Estimates, from a fitted model

Columns: ML-estimated band gap [eV]; ML-estimated thermal conductivity [W/(m K)]; ML-estimated Young modulus [GPa]; ML-estimated static dielectric constant; ML-estimated bulk modulus [gigapascals]
KHfAsO5, 5.00, 2.65, 100, 11, 72
TmCuO2, 3.59, 6.0, 110, 10, 140
Mo2S0.95Se0.05Br2, 1.51, 1.37, 36, 9, 28
FeSiHO4, 2.73, 5.5, 160, 10, 110
LiCo3Sn2O6 (C2/c), 1.73, 3.24, 100, 15, 90
Nb2V2PbO11, 1.99, 1.84, 100, 41, 71
TbS3, 2.02, 3.15, 77, 11, 57
Lu0.33Pr0.67VO4 (I41/amd), 3.43, 6.1, 120, 11, 120
Ga0.05Fe0.95ClO, 2.40, 7.2, 52, 10, 37
Cu2NiSn0.6Ge0.4Se4 (I-4), 1.04, 1.89, 62, 14, 61
Ag6Ca9In3Sb11, 0.55, 1.08, 63, 22, 47
GdKRb2Cl6, 5.72, 0.98, 23, 6.3, 18
Cu3MgNb2O9, 2.41, 2.28, 140, 14, 110
Ca2CuO2F2, 2.21, 5.7, 140, 11, 100
Zn3Y2(PO4)4, 5.95, 2.36, 110, 8, 90
InBi3S6 (Pnnm), 1.23, 0.72, 50, 59, 40
K3Bi6O10Cl, 2.86, 1.03, 42, 17, 30
Sn0.99Ta0.01O2, 3.85, 78, 260, 13, 210
YbPr0.06Ce0.94Se3 (Cmcm), 1.14, 0.88, 78, 19, 67
Bi4As2O11, 3.06, 1.73, 100, 35, 80
Si0.99Ga0.01, 1.16, 57, 140, 12, 90
Zn1.8Co1.2Mo2O9, 2.37, 1.99, 90, 9, 77
KCd4Ga5S12, 2.94, 1.67, 50, 9, 38
HfZnS3, 2.29, 1.89, 70, 21, 53